Estimates, from a fitted model

For each compound: ML-estimated C12 [GPa]; ML-estimated formation enthalpy [eV/atom]
RhPS4 is 27.7, -0.43
Fe0.72Pd0.28 is 119, -0.04
cubic Sn0.9Sb0.1 (Fm-3m) is 39.1, -0.06
Nd0.3Zr0.7 is 47.2, -0.06
Ba0.08Zr0.92Br2.87 is 8.4, -1.7
Mn2.42Sr0.01Fe0.47Ca0.12Al1.98Si3O12 is 110, -2.9
F2 is 3.57, -0.22
Mg0.97Mn0.03O2H2 is 43.5, -1.9
Ti0.28V0.72 is 112, -0.03
TiCuO3 is 85, -2.3
Zn0.997Cu0.003O is 122, -1.8
Ag6PSe5Br is 35.8, -0.22
PbBr4 is 9.6, -0.56
Sr2Nd2SiW2O13 is 81, -3.1
cubic Nb2CuTe3O9 (Pm-3m) is 46.9, -1.7
Pt0.08Co0.92Si is 134, -0.49
Na3MnNi6Br3O17 is 46.2, -1.1
BSe is 41.3, -0.39
cubic Al0.8Co6.32W0.396Mo0.484 (Pm-3m) is 162, -0.08
Nb8.06Ni4.94 is 147, -0.17
In0.97Al0.03P is 57, -0.36
In0.84Pb0.16 is 36.8, -0.03
YPd2Ge2Ru is 109, -0.74
cubic Pr4MgPd (F-43m) is 32.8, -0.38